Approximate values from a learned model:

ML-r²SCAN+rVV10 predicts that rhombohedral YLa3Rb3Te8 in R-3m, No. 166 has an imaginary dielectric function ε2(633 nm) of 0.